Estimates, from a fitted model

Columns: ML-estimated θ_D [kelvins]; ML-estimated melting point [kelvin]; ML-estimated bulk modulus [GPa]
Pd0.99Ni0.01Pt is 260 1811 240
YAu2C2 is 239 1485 110
Ce0.36Gd0.64 is 150 1244 29
H2Nd4O15Ti4 is 464 1663 140
ZnGe is 308 527 66
KNd2CuO0.4S3.6 [Cmcm] is 275 1467 57
Zr4Rh2S is 219 1774 150
Rb2Cr3Fe3 [P-6m2] is 207 1039 32